# Values estimated by a neural network for materials that may not exist

ML-DFT (r2SCAN) run on Y4Gd3CaBa4O15 (Pm, monoclinic) finished: hole Frohlich coupling = 4.7
ML-DFT (r2SCAN) run on AlLiGe4O10 (P2/c, monoclinic) finished: hole Frohlich coupling = 5.1
ML-DFT (r2SCAN) run on Y2O2Te (P-3m1, trigonal) finished: hole Frohlich coupling = 1.55
ML-DFT (r2SCAN) run on ZnBiGaTe2S2 (C2) finished: hole Frohlich coupling = 1.06